Ba₂Sr₃Co₂Ge₂Ir (Cm); ML-r²SCAN+rVV10; transport spin polarization 16 %
Y₂₅Co₆Si₅Rh₄ (P2); ML-r2SCAN; transport spin polarization 5 %
IrPtZn₄Ge₂ (P6̄m2); ML-r2SCAN; transport spin polarization 13 %
Ti₃Al₃ZnGaIr₁₆ (Cmmm); ML-r2SCAN; transport spin polarization 5 %